Machine-learning estimates for possibly hypothetical materials.

Within ML-r2SCAN+rVV10, C9H4V3OSTl (space group P21/c) is found to have a hole DOS effective mass of 7.3 m_0. RbCa2Si3O8(OH) (space group P-1) was studied in ML-r2SCAN meta-GGA, where its hole DOS effective mass equals 10.6 m_0. Ni(NO₃)₂ (space group Pmn2₁) was studied in ML-r2SCAN+U, where its hole DOS effective mass equals 8.2 m_0. AuCrTiS₄ (space group Cm) was studied in ML-r2SCAN meta-GGA, where its hole DOS effective mass equals 1.34 m_0.